Compound & Symmetry & System & Method & Remark & Result \\
\hline
amorphous N83Ge17 oxide & - & - & ML-r2SCAN+rVV10 & a learned potential made the glass & mass per unit volume 3.37 g/cm3 \\
ZnCu$_3$F$_8$ & No. 8 & - & ML-HSE06 & - & predicted bandgap 4.56 eV \\
ordered Hf$_{0.75}$Ti$_{0.25}$C & No. 221 & - & ML-PBEsol & - & enthalpy of formation -0.92 eV/atom \\
W (110) in contact with molybdite-structured MoO$_3$ (100) & - & - & ML-r2SCAN+rVV10 & this method failed a lab check & separation work 2.51 J/m2 \\
Ca$_{0.5}$Pb$_{0.5}$SnO$_3$/PbTiO$_3$ heterostructure, coherently strained to (001)-oriented Sr$_{0.5}$Pb$_{0.5}$SnO$_3$ & - & - & an ML model of a dielectric-dependent hybrid + spin-orbit coupling & this method failed a lab check & band offset CBM(PbTiO$_3$) − CBM(Ca$_{0.5}$Pb$_{0.5}$SnO$_3$) -0.51 eV \\
In0.0625Ga0.9375As0.5625Sb0.4375/In0.8125Ga0.1875As0.8125Sb0.1875 on ZnTe(001) & - & - & ML-HSE06 + spin-orbit coupling & this method failed a lab check & band offset CBM(In$_{0.8125}$Ga$_{0.1875}$As$_{0.8125}$Sb$_{0.1875}$) − CBM(In$_{0.0625}$Ga$_{0.9375}$As$_{0.5625}$Sb$_{0.4375}$) -0.36 eV \\
SrBi$_2$P$_2$H$_6$Rh$_{10}$ & No. 129 & - & ML-r²SCAN & - & enthalpy of formation -0.40 eV/atom \\
NaSb0.75Ta0.25O3–BiY0.5Al0.5O3 heterointerface, pseudomorphic on LSAT(001) & - & - & an ML model of a dielectric-dependent hybrid + spin-orbit coupling & this method failed a lab check & band offset CBM(BiAl$_{0.5}$Y$_{0.5}$O$_3$) − CBM(NaTa$_{0.25}$Sb$_{0.75}$O$_3$) 0.37 eV \\
LaRhCuIn5 & Imm2 & - & ML-r²SCAN & - & bulk modulus B$_0$ 78 GPa \\
Zn$_2$Ti$_3$AmClO$_9$ & No. 2 & - & ML-r2SCAN, quasi-harmonic to first order & - & r2SCAN-calculated average linear thermal expansivity at T = 300 K 7.6 ppm/K \\
Sn$_{14}$InSr$_{21}$Cs$_3$Sb$_{30}$ & No. 15 & - & ML-r2SCAN and r2SCAN+rVV10 & - & static k value 18.1 \\
La$_2$Fe$_4$Y & No. 136 & pair of Fe_La and La_Fe antisite defects, charge: 0 & ML-r²SCAN & - & close anti-site pair energy 2.75 eV \\
LiCl (100) (Fm$\bar{3}$m)/PbSb$_2$O$_6$ (10$\bar{1}$1) (P$\bar{3}$1m) stack & - & - & ML-r2SCAN+rVV10 & this method failed a lab check & ideal work of separation (W$_{sep}$) 0.51 J/m2 \\
glassy 87SiO$_2$·8.5Al$_2$O$_3$·4.5B$_2$O$_3$ & - & - & ML-r2SCAN+rVV10 & a learned potential made the glass & Young's modulus E 67 GPa \\
Ni$_2$Ru$_2$Mn$_2$SbGe & No. 115 & (112) surface plane & ML-r²SCAN & - & r2SCAN-calculated carbon adsorption energy ΔE_C 2.01 eV \\
La$_4$Sr$_2$Si$_5$O$_{18}$ & No. 160 & - & ML-r²SCAN & - & enthalpy of formation -3.44 eV/atom \\
TbKTe$_2$ & No. 166 & (0001) surface plane & an ML model of the study of adsorption in HSE06 (starting from r2SCAN+rVV10's structures) & - & adsorption energy E$_{ads}$ of CO calculated with the HSE06 hybrid functional -0.20 eV \\
lithium nitridoferrate(III) (Li$_3$FeN$_2$) & No. 122 & - & ML-r²SCAN & - & static k value 13.6 \\
CrInO$_3$ & No. 148 & (01$\bar{1}$2) surface plane & an ML model of the study of adsorption in HSE06+D4 (starting from r2SCAN's structures) & - & O* adsorption energy ΔE$_{ads}$ (hybrid DFT, HSE06+D4) 1.88 eV \\
Pd5Si2 & C2/c & Si and Pd on each other's sites, charge: 0 & ML-r²SCAN & - & close anti-site pair energy 2.29 eV \\
Re(0001) on MgCO3(10−14) (calcite structure) & - & - & ML-r2SCAN+rVV10 with HSE06 band edges & - & electron Schottky barrier 2.61 eV \\
SiO$_2$/HfO$_2$ (amorphous, oxide dipole layer with Ge/Y = 50/50, Ge + Y dose: 10.9×10¹⁴ atoms/cm²) & - & - & ML-r²SCAN & a learned potential made the glass; this method failed a lab check; the HfO2 is largely crystalline & ΔV$_{th}$ -0.190 V \\
Cd$_3$Mg$_8$PbS$_{12}$ & No. 35 & - & ML-r²SCAN & - & bulk modulus B$_0$ 57 GPa \\
1L phosphorene contacted by Ti (10$\bar{1}$0) & - & - & ML-r2SCAN+rVV10 with HSE06 band edges & this method failed a lab check & electron Schottky barrier 1.06 eV \\